Read every value below as a machine-learned estimate of what the stated method would give, not as a calculation or measurement. Some random noise has been added.

For a system consisting of interstitial S in the first coordination shell of substitutional Nb on the Ge site in germanium, the ML-predicted HSE06 binding energy (drop in energy from two distant neutral defects to one neutral pair) is about 1.8 eV.
For the Au_i defect and one W atom in place of a host Si atom side by side in SiGe, the ML-predicted HSE06 neutral-pair binding energy is 2.5 eV.
ML-predicted HSE06 puts the pair stabilization energy (energy saved by combining two neutral defects into a neutral complex) for Au occupying one Ge site and the Ni_Ge substitutional defect in adjacent positions in the Ge (Fd-3m) lattice at about 0.31 eV.
The table lists the ML-predicted HSE06 neutral complex binding energy for silicon containing the Cd_Si substitutional defect and a single Sc interstitial as nearest neighbours as 2.0 eV.
Next is the Al interstitial added to a monovacancy with four Ga substituted in its first shell in Ge (remark: all defects neutral), where ML-predicted HSE06 puts the stepwise interstitial binding energy at about 3.5 eV.
The ML-predicted HSE06 defect binding energy (pair and separate parts all uncharged, positive means bound) for an interstitial Mn atom as a nearest neighbour of the Cl interstitial in Ge is 0.6 eV.
Estimated trap binding energy (last interstitial only, all species neutral, positive if trapped) for interstitial Cl trapped by a dopant-vacancy complex of composition S2V in Si (Fd-3m) (ML-predicted HSE06): about 4.15 eV.
Going by ML-predicted HSE06, the overall cluster binding energy (all species neutral, positive when more stable than the fully separated parts) for a vacancy with three Zn on neighbouring lattice sites in silicon should be 5.19 eV.
With the ML-predicted HSE06 functional, the neutral-pair binding energy for Sr at a site normally held by Ge and the F interstitial side by side in germanium works out to about 1.6 eV.
The predicted neutral-pair binding energy (positive when the pair is more stable than its separate neutral parts) for the nearest-neighbour configuration of a single Cu atom replacing Ge and an interstitial Sc atom in SiGe, using ML-predicted HSE06, is 2.7 eV.
With exchange and correlation described by ML-predicted HSE06, the total binding energy (fully separated minus clustered, neutral charge states throughout) for a vacancy decorated with one Ga and one Te on adjacent substitutional sites in Si (Fd-3m) is about 4.2 eV.
Result for vanadium on the Ge sublattice directly beside Be at a site normally held by Si in SiGe (F-43m), ML-predicted HSE06 level, pair stabilization energy (energy saved by combining two neutral defects into a neutral complex): 1.68 eV.
ML-predicted HSE06 neutral complex binding energy for Zr substituting for Ge with O at an interstitial site as its nearest neighbour in SiGe: 2.25 eV.
Modelling the dopant-decorated vacancy PInV in silicon with ML-predicted HSE06, one finds that the vacancy-dopant cluster binding energy (amount by which the neutral cluster lies below all its isolated neutral parts) is 3.6 eV.
Note that the ML-predicted HSE06 binding energy of the added interstitial for the vacancy-centred CV cluster in Si (Fd-3m) after capturing the Mn_i defect (remark: all defects neutral) is 3.94 eV.
We report the ML-predicted HSE06 pair stabilization energy (energy saved by combining two neutral defects into a neutral complex) for a defect pair in silicon with a single Ta interstitial next to Ta substituting for Si as 1.5 eV.
The association energy (energy released on pairing, with all species neutral) for the first-neighbour pair formed by Cd on the Ge sublattice and the Nb_Si substitutional defect in SiGe, ordered as zinc blende (the real alloy is random), according to ML-predicted HSE06, is 1.3 eV.
For Ge (Fd-3m) containing the Nb interstitial attached to a vacant site bordered by two Sb in substitutional positions (remark: all defects neutral), the interstitial-to-cluster binding energy at the ML-predicted HSE06 level of theory is about 2.3 eV.
